ML estimates for real and hypothetical materials (not first-principles results).

crystal  space group  case  theory  remark  result
LaSnO2N  Pnma  -  ML-DFT (r2SCAN)  -  strongest infrared line 296 cm-1
In2CoZrO6  P4_2nm, no. 102  -  ML-r2SCAN+U  -  distance to the next conduction band of its spin 0.91 eV
Ni2ScO4  C2/c, no. 15  (110) face  ML-DFT (r2SCAN)  -  estimated gap at face 0.40 eV
Ba2LaSbO6  Pc, no. 7  -  ML-DFT (r2SCAN)  -  largest longitudinal g 20 mV m/N
Ti2Se  P4/nmm, no. 129  -  ML-r2SCAN+rVV10  -  lowest plasma frequency 1.17 eV
NbCo6Ga5  Cmmm  -  ML-DFT (r2SCAN)  -  resistivity times mean free path along worst axis 53 ×10⁻¹⁶ Ω m²
CsB3H8 (caesium octahydrotriborate)  Cmcm, no. 63  calculated at 300 K  ML-DFT (r2SCAN)  -  median speed (heat carriers) 1.71 km/s
Bi2MgPdO6  R3, no. 146  -  ML-r2SCAN+U and HSE06  -  largest clamped film e31f 3.7 C/m²
Ca7Cr2Pt9Rh8  P-3m1, no. 164  -  ML-DFT (r2SCAN)  -  resistivity times mean free path along worst axis 37.8 ×10⁻¹⁶ Ω m²
Rb7Na2Zn7Ga7S23  P-1  at 300 K  ML-DFT (r2SCAN)  -  heat capacity weighted anharmonic linewidth percent of frequency 4.61
Al (001)/O-terminated PtCoO2 (0001) (delafossite structure) stack  -  -  ML-r2SCAN+rVV10  this method failed a lab check  contact angle 0 degrees
Ce3IrBaS7  P63  at 300 K  ML-DFT (r2SCAN)  -  heat capacity weighted anharmonic linewidth percent of frequency 3.06
Mn(OH)Cl  Pnma  -  ML-r2SCAN+U+rVV10  -  Debye temperature of the mean phonon frequency 1150 K
Cs16Na16GeO3(WO3)15  P3, no. 143  -  ML-DFT (r2SCAN)  -  density 5.67 g/cm³
AcFeSb2TeSe7  P2_1/c, no. 14  -  ML-r2SCAN+U and HSE06  -  strongest infrared line's intensity 599 km/mol
SmWO4Cl  P2_1/c, no. 14  -  ML-r2SCAN shifted to the HSE06 gap  -  Abbe number 34.2